Within ML-r2SCAN+U+rVV10, CoCrBr6 (C2, monoclinic) is found to have a me* of 3.6 m_e.
Within ML-r2SCAN+rVV10, non-crystalline 73.4SiO2·22.2B2O3·4.4P2O5 (remark: a learned potential made the glass) is found to have an energy of formation from the elements of -2.77 eV per atom.
Within ML-r2SCAN, the (001) surface plane of Cs2BeGeIN5 (P4_2/mnm, tetragonal) is found to have a surface energy per unit area of 0.17 J m-2.
A neutral In vacancy defect in In2Sn2O7 (Fd-3m, cubic) (In-rich limit) was studied in ML-r2SCAN, where its defect formation energy equals 8.59 eV.
Within ML-r2SCAN+rVV10 with HSE06 band edges, CaO2(001) (I4/mmm)/AlP(110) (F-43m) is found to have a hole barrier from CaO2 into AlP of -0.76 eV.
Within an ML model of a dielectric-dependent hybrid + SOC, Ba0.5Pb0.5Zr0.5Hf0.5O3/PbSn0.75Hf0.25O3 on PbHfO3(001) (remark: this method failed a lab check) is found to have a hole barrier from Ba0.5Pb0.5Zr0.5Hf0.5O3 into PbHf0.25Sn0.75O3 of -0.06 eV.
Within ML-r2SCAN, NaZnInF4 (P2_1/m, monoclinic) is found to have a me* of 0.77 m_e.
Within ML-r2SCAN+rVV10, non-crystalline As10Te58Se6S26 (remark: a learned potential made the glass) is found to have an E of 17.6 GPa.